Estimated by a model fitted to DFT

According to ML-estimated r²SCAN+rVV10, t-ZrO2(100)/B1 KF(100) has a work of interfacial separation of 0.7 J m⁻². According to ML-estimated r²SCAN+rVV10, Fd-3m YNi2(100) on I4/mmm Mn2Au(001) has a work of interfacial separation of 3.2 J m⁻². At the ML-estimated r²SCAN+rVV10 level, A15 Nb3Au(110)/cubic Lu2Ti2O7(110) (remark: this method failed a lab check: work of separation) shows a work of interfacial separation of 2 J m⁻². At the ML-estimated r²SCAN+rVV10 level, an AgMg(110)/MoB(110) (α-MoB type) stack (remark: this method has passed no lab check, and failed one on pairs that react) shows a work of separation (WoS) of 2.5 J m⁻². According to ML-estimated r²SCAN+rVV10, hexagonal MnAs(10-10)/cubic LiBr(100) (remark: this method failed a lab check: work of separation) has a work of interfacial separation of 0.4 J m⁻². According to ML-estimated r²SCAN+rVV10, P42/mnm MoO2(001) on R-3c Al2O3(01-12) (remark: this method failed a lab check: work of separation) has a work of interfacial separation of 2.8 J m⁻². At the ML-estimated r²SCAN+rVV10 level, tetragonal NbAs(101)/trigonal Sc2C(10-10) shows a work of interfacial separation of 2.6 J m⁻². According to ML-estimated r²SCAN+rVV10, P63/mmc Be(0001) on Pm-3m BaMoO3(110) has a work of interfacial separation of 1.9 J m⁻².